Machine-learning estimates, not calculations

## monoclinic hafnia (P21/c, no. 14), tellurium–titanium defect pair (Te_O–Ti_Hf)
estimated HSE06 hybrid DFT results
remark: shallow levels aren't counted
(+4/+2) thermodynamic transition level below the conduction band edge: 4.22 eV

## 4H-SiC (P63mc), Cl on Si's site next to F on C's site
ML-predicted HSE06 hybrid DFT results
remark: shallow levels aren't counted
(0/-1) thermodynamic transition level above the valence band edge: 2.63 eV

## HfZrO4 (Pc), Al on Zr's site next to B on Hf's site, an ordered alloy
ML-predicted HSE06 hybrid DFT results
E_b (Al_Zr[-1] + B_Hf[-3] ⇌ (Al_Zr–B_Hf)[-4], energy released on pairing): 0.02 eV

## α-aluminum oxide, tungsten–carbon defect pair (W_Al–C_i)
surrogate HSE06 hybrid DFT results
E_b (W_Al[+1] + C_i[0] ⇌ (W_Al–C_i)[+1], energy released on pairing): 1.62 eV

## baddeleyite (zirconium dioxide), arsenic–silicon defect pair (As_O–Si_Zr)
ML-HSE06 hybrid DFT results
E_b (As_O[-1] + Si_Zr[0] ⇌ (As_O–Si_Zr)[-1], energy released on pairing): 1.57 eV